Machine-learning estimates, not calculations

cubic ZrRu(100) deposited on cubic Ca(111) by ML-estimated r2SCAN+rVV10 => work of separation 2.9 J/m2
hexagonal RhTe(10-10) deposited on orthorhombic Ti9Se2(010) by ML-estimated r2SCAN+rVV10 => work of separation 1.6 J/m2